Neural-network predictions for known or invented materials:

C$_{14}$H$_{12}$F$_{12}$I$_{2}$N$_{2}$ (Pnma, orthorhombic) by ML-r2SCAN+rVV10 -> hole effective mass m$_{p}$* 6.9 m_e